Values estimated by a neural network for known or invented materials (not simulated directly).

Q: What does ML-r2SCAN+rVV10 give for Rb2CuBr7 (I4/mmm, #139)?
A: The electron effective mass is 0.238 electron masses.

Q: What does ML-r2SCAN with HSE06's shift give for Al-Si-B-O glass (cation ratio Al:Si:B = 77:12:11) (remark: a learned potential made the glass; this method failed a lab check)?
A: The predicted Tauc gap is 5.93 eV.

Q: What does ML-r2SCAN+rVV10 with HSE06 band edges give for an iridium (111) contact to monolayer MoSSe (Se side down) (remark: this method failed a lab check)?
A: The electron barrier is 1.02 eV.

Q: What does ML-r2SCAN+rVV10 give for S-Ga-Te-Si glass (29 at.% Ga, 26 at.% Te and 15 at.% Si, balance S) (remark: a learned potential made the glass)?
A: The formation energy is -0.43 eV/atom.

Task: estimate the ML-PBEsol + spin-orbit coupling result for SrSnP (P4/nmm, #129).
Answer: phonon-limited resistivity at 300 K 40.7 μΩ cm

Q: What does ML-DFT-r2SCAN give for the (001) surface of Rh4Pd2In2C (I4/mmm)?
A: The surface energy is 1.56 J/m².

Task: estimate the ML-DFT-r2SCAN result for LiAl3Cu2NiPd2 (Cmmm).
Answer: plasma frequency 6.27 eV

Task: estimate the ML-DFT-r2SCAN result for MgCo4O10 (P1).
Answer: mean lattice thermal conductivity with one isotope of each element at 300 K by the Boltzmann equation in r2SCAN 31.0 W/(m K)

Q: What does ML-DFT-HSE06 give for the (1 0 0) facet of Cs3As6P (P41, #76) (from the bulk band edges)?
A: The ionization energy is 3.76 eV.

Q: What does ML-DFT-HSE06 give for TiMoO4F2 (Pc, #7)?
A: The predicted band gap is 3.59 eV.

Task: estimate the ML-HSE06 + spin-orbit coupling result for Si0.78125Ge0.21875/Si0.875Sn0.125 on GaAs(110) (remark: this method failed a lab check).
Answer: electron barrier from the first layer into the second 0.02 eV

Task: estimate the ML-DFT-r2SCAN result for the (1 0 2) facet of NbCu (P4/nmm, #129).
Answer: work function 4.39 eV

Task: estimate the ML-r2SCAN+rVV10 with HSE06 band edges result for the scandium oxide (100) [Ia-3]/ScAlN2 (010) [Pmc21] [wurtzite (10-10)] heterojunction.
Answer: valence offset (film less substrate) -1.99 eV

Task: estimate the ML-DFT-r2SCAN result for the (1 0 0) facet of Ge2B2O7 (C2/m, #12).
Answer: surface energy 0.48 J/m²

Task: estimate the ML-DFT-r2SCAN result for the (2 0 1) facet of ReIn (P213, #198).
Answer: work function 4.36 eV

Q: What does ML-DFT-r2SCAN give for Sc8TcCu2 (I4/mmm, #139)?
A: The formation energy is -0.11 eV per atom.

Task: estimate the ML-DFT-r2SCAN result for a neutral Sn vacancy (VSn) in Ru9I7Sn8 (Fm-3m, #225) (Sn-rich).
Answer: formation energy 2.32 eV

Q: What does ML-DFT-r2SCAN give for Y2Ti3O9 (P-1, #2)?
A: The electronic permittivity is 5.04.

Task: estimate the ML-DFT-r2SCAN result for In3C2 (P-1, #2).
Answer: formation energy -0.01 eV per atom

Q: What does ML-r2SCAN+rVV10 give for Sr3SiO (100) [Pnma] covered by magnesium sulfide (100) [Fm-3m] (remark: this method failed a lab check)?
A: The work of separation is 0.48 J/m².

Q: What does an ML model of a dielectric-dependent hybrid + spin-orbit coupling give for the interface of β-Ga1.25Al0.75O3 with β-Al0.75In0.5Ga0.75O3 on a (010) β-Al1.25In0.25Ga0.5O3 substrate (remark: this method failed a lab check)?
A: The hole barrier from the first layer into the second is -0.06 eV.

Task: estimate the ML-HSE06 + spin-orbit coupling result for Si0.8125Ge0.1875/In0.375Ga0.625P on Si(110) (remark: this method failed a lab check).
Answer: electron barrier from the first layer into the second 0.28 eV

Q: What does ML-DFT-r2SCAN give for the (11-20) facet of Na3ReO5 (P-3, #147)?
A: The ionization energy is 5.12 eV.

Q: What does ML-r2SCAN on a learned potential's paths give for vacancy-mediated Zr self-diffusion in Zr2SiO6 (P42/mnm, #136) (ion charge: 2, path: the easiest)?
A: The migration barrier is 2.57 eV.